Neural-network predictions for possibly hypothetical materials:

## intermetallic Sc5Hf3Ni8 in Pm-3m, cubic
ML-r²SCAN results
modulus of rigidity (G): 50 GPa